# Machine-learning estimates for materials that may not exist

formula; functional; result
cubic TiNiSn(100) on a cubic ScNiBi(100) substrate; ML-r2SCAN+rVV10 with HSE06 band edges; valence band discontinuity ΔE_v (positive if higher in TiNiSn) -0.65 eV
monolayer WS2 on Ru(10-11); ML-r2SCAN+rVV10; work per unit area to rigidly separate the interface 1.58 J m⁻²